Throughout this document, values are a machine-learned model's estimates of what the named functional would produce, not calculations or measurements. Some random noise has been added.

Checked the ML-estimated r2SCAN+rVV10 work of separation (relaxed separated slabs minus the joined interface, per unit area, with the impurity on its preferred side) for Au(001) deposited over a sheet density of 5.9e14 F atoms per cm² on IrO2(100) (remark: this method has passed no lab check, and failed one on pairs that react) and got 1.8 J/m^2.
Modelling the Mg(0001)/Sc2O3(110) interface after the addition of O at an areal density of 11.0 nm^-2 (remark: not checked against measurements) with ML-estimated r2SCAN, one finds that the relaxed adhesion energy (work per area to split the interface, minimized over which surface keeps the impurity) is 1.4 J/m^2.
Based on ML-estimated r2SCAN+rVV10, the separation energy per unit area (after relaxation, impurity kept on the side that minimizes the energy) for Sn(100) deposited over 9.8e14 H atoms per square centimetre on HfN(001) (remark: this method has passed no lab check, and failed one on pairs that react) is estimated at about 1.3 J/m^2.
The ML-estimated r2SCAN+rVV10 functional places the relaxed separation work for Ag(111)/Sr-terminated SrHfO3(010) with 0.43 ML of B between film and substrate (remark: this method failed a lab check: a work of adhesion's change between two substrates) at 1.7 J/m^2.
Entry for W-terminated WC(0001) coated with Zn(0001), with 5.9 atoms/nm² of Mg at the boundary (remark: not checked against measurements): ML-estimated r2SCAN relaxed work of separation (cost per unit area of detaching the film, with the impurity on the more favourable face) = about 2.7 J/m^2.
As for CoAl(110) deposited over O at 10.5 atoms per nm² on baddeleyite-structured ZrO2(-111) (remark: this method failed a lab check: a work of adhesion's change between two substrates), the relaxed separation energy per unit area with ML-estimated r2SCAN+rVV10 comes out at about 1.1 J/m^2.
When the Na(110)/TaB(111) boundary decorated with H at an areal density of 11.5 nm^-2 (remark: not checked against measurements) is treated with ML-estimated r2SCAN, the work of separation is 1.3 J/m^2.
Checked the ML-estimated r2SCAN+rVV10 interfacial work of separation (both surfaces relaxed, impurity retained by the one that binds it more strongly) for Cd(0001) on β-gallia-structured Al2O3(100) with Si impurities at 1.2e15 cm⁻² between them (remark: this method failed a lab check: a work of adhesion's change between two substrates) and got about 0.5 J/m^2.
Note on Sr(001) in contact with BaO-terminated BaZrO3(001) across an interface containing H at an areal density of 6.4 nm^-2 (remark: this method failed a lab check: a work of adhesion's change between two substrates): relaxed work of separation with ML-estimated r2SCAN+rVV10 is about 0.87 J/m^2.
According to ML-estimated r2SCAN+rVV10, the work of adhesion (energy per area to part the interface into relaxed surfaces, leaving the impurity where the energy is lower) for a layer of Sn(100) on a substrate of LaOBr(001) with 1.08 ML of B sandwiched between them (remark: this method failed a lab check: a work of adhesion's change between two substrates) equals 0.2 J/m^2.
Next is WO2(111) coated with Ag(001), with 8.2 atoms/nm² of O at the boundary (remark: not checked against measurements), where ML-estimated r2SCAN puts the work of adhesion (energy per area to part the interface into relaxed surfaces, leaving the impurity where the energy is lower) at 0.4 J/m^2.
ML-estimated r2SCAN predicts the work of separation (relaxed, with the impurity staying on whichever surface gives the lower energy) for LaAlO3(10-10) coated with Ru(0001), with S at 14.3 atoms per nm² at the boundary (remark: not checked against measurements) to be about 0.1 J/m^2.
ML-estimated r2SCAN+rVV10 relaxed separation work (lower of the values for leaving the impurity on the film or on the substrate) for the Nb(110)/tetragonal zirconia-structured HfO2(101) interface after the addition of an amount of Cl equivalent to 1/3 ML (remark: this method failed a lab check: a work of adhesion's change between two substrates): 0.5 J/m^2.
